Task: estimate the ML-r²SCAN with HSE06's shift result for amorphous Si₀.₇Al₀.₂₄Y₀.₀₆O₀.₈₃N₀.₆₈ (remark: a learned potential made the glass; this method failed a lab check).
Answer: estimated Tauc gap 5.0 eV

Task: estimate the ML-r²SCAN with HSE06's shift result for amorphous SiO₂–La₂O₃–ZrO₂ (73.6 mol% SiO₂, 9.9 mol% La₂O₃, 16.5 mol% ZrO₂) (remark: a learned potential made the glass; this method failed a lab check).
Answer: estimated Tauc gap 6.0 eV

Q: What does ML-r²SCAN with HSE06's shift give for amorphous Bi₂O₃–Ta₂O₅–Al₂O₃–Nb₂O₅ (43 mol% Bi₂O₃, 42 mol% Ta₂O₅, 12 mol% Al₂O₃, 3 mol% Nb₂O₅) (remark: a learned potential made the glass; this method failed a lab check)?
A: The estimated Tauc gap is 4.0 eV.

Q: What does ML-r²SCAN with HSE06's shift give for amorphous Si49B32Hf19 oxynitride with 47% N (remark: a learned potential made the glass; this method failed a lab check)?
A: The estimated Tauc gap is 4.3 eV.

Task: estimate the ML-r²SCAN with HSE06's shift result for amorphous Ti₀.₄₉B₀.₄₅Zr₀.₀₆O₁.₁₆N₀.₄₁ (remark: a learned potential made the glass; this method failed a lab check).
Answer: estimated Tauc gap 3.4 eV

Task: estimate the ML-r²SCAN with HSE06's shift result for amorphous Lu₂O₃-Sc₂O₃ (molar ratio 72:28) (remark: a learned potential made the glass; this method failed a lab check).
Answer: estimated Tauc gap 5.2 eV

Task: estimate the ML-r²SCAN with HSE06's shift result for amorphous Ge48Sb9Sn4Te39 (remark: a learned potential made the glass; this method failed a lab check).
Answer: estimated Tauc gap 0.3 eV

Task: estimate the ML-r²SCAN with HSE06's shift result for amorphous B₂O₃–La₂O₃–TiO₂ (50.9 mol% B₂O₃, 24.6 mol% La₂O₃, 24.6 mol% TiO₂) (remark: a learned potential made the glass; this method failed a lab check).
Answer: estimated Tauc gap 4.5 eV

Q: What does ML-r²SCAN with HSE06's shift give for amorphous Ga₂O₃–Nb₂O₅ (65 mol% Ga₂O₃, 35 mol% Nb₂O₅) (remark: a learned potential made the glass; this method failed a lab check)?
A: The estimated Tauc gap is 4.4 eV.

Task: estimate the ML-r²SCAN with HSE06's shift result for amorphous B₂O₃–TiO₂–GeO₂ (39.9 mol% B₂O₃, 37.8 mol% TiO₂, 22.4 mol% GeO₂) (remark: a learned potential made the glass; this method failed a lab check).
Answer: estimated Tauc gap 4.6 eV

Q: What does ML-r²SCAN with HSE06's shift give for amorphous Al₂O₃–Ta₂O₅–Bi₂O₃ (58 mol% Al₂O₃, 32 mol% Ta₂O₅, 10 mol% Bi₂O₃) (remark: a learned potential made the glass; this method failed a lab check)?
A: The estimated Tauc gap is 4.7 eV.

Task: estimate the ML-r²SCAN with HSE06's shift result for amorphous GeO₂–WO₃–TiO₂–Bi₂O₃ (70.1 mol% GeO₂, 21.3 mol% WO₃, 7.1 mol% TiO₂, 1.5 mol% Bi₂O₃) (remark: a learned potential made the glass; this method failed a lab check).
Answer: estimated Tauc gap 4.5 eV

Q: What does ML-r²SCAN with HSE06's shift give for amorphous HfO₂-TiO₂ (molar ratio 97:3) (remark: a learned potential made the glass; this method failed a lab check)?
A: The estimated Tauc gap is 4.9 eV.

Q: What does ML-r²SCAN with HSE06's shift give for amorphous Nb₀.₈₂Hf₀.₁₈O₁.₈₇N₀.₃₆ (remark: a learned potential made the glass; this method failed a lab check)?
A: The estimated Tauc gap is 3.5 eV.

Q: What does ML-r²SCAN with HSE06's shift give for amorphous Ge5Se71Te24 (remark: a learned potential made the glass; this method failed a lab check)?
A: The estimated Tauc gap is 1.0 eV.

Q: What does ML-r²SCAN with HSE06's shift give for amorphous Al₀.₄₃Si₀.₃₈Ca₀.₁₉O₀.₉₅N₀.₄₃ (remark: a learned potential made the glass; this method failed a lab check)?
A: The estimated Tauc gap is 5.2 eV.